Estimates, from a fitted model

For each compound: ML-estimated highest phonon frequency [cm⁻¹]; ML-estimated formation enthalpy [eV/atom]
K₂LiAuCl₆, 363 -1.46
CdCu₂GeO₄, 756 -1.22
Pr₃LuCo₄O₁₂, 679 -2.57
Ga₀.₄₉B₀.₅₁N, 1038 -0.91
La2MgSn0.94W0.06O6, 696 -3.16
I4mm Na3.6K2.4PbO5, 511 -1.49
Ba₂LiMg₂I₅O₁₈, 831 -1.38
orthorhombic LiSn₈ (Fddd), 197 -0.13
P-62m ErFeS, 335 -1.24
Ca2As2O7, 960 -2.37
Lu₆TiSn₂O₁₃, 745 -3.30
Y₃V₅CuO₁₈, 959 -2.81
SrTiAlBiO₆, 814 -2.86
LaYbZr4, 195 -0.06
Zr₃Cr₂Mg₁₈N₂₀, 761 -1.07
NaTi(GeO₃)₂, 902 -2.36
Zr₃Sn₃Te₁₆Ge₄, 226 -0.52
Y2MnNiS6, 362 -1.52
Sr2NiSeO6, 780 -2.12
K₂WF₆, 613 -2.91
HfCoTe₄, 221 -0.55
La₂MgPtO₆, 679 -2.81
Hg₀.₈₉Cd₀.₁₁Se, 187 -0.27
CaMg3Ge2, 267 -0.50
LaAgSb₁.₉₆As₀.₀₄, 155 -0.79
LiLuTe2, 218 -1.41
CdFS₃, 532 -0.75
Cr2Na2O17Ru2Sr6, 830 -2.39
Cs₂RbY₀.₉₉V₀.₀₁Cl₆, 282 -2.46
F, 1108 -0.22
Pb₀.₅₉Sn₀.₄₁Se, 52.1 -0.47
CLYB, 221 -2.18